Properties predicted by machine learning for materials that may not exist (not first-principles results)

[ML-DFT-r2SCAN] (10-1)-oriented monoclinic Y2S3 surface in C2/m, from the bulk band edges: ionization potential = 5.83 eV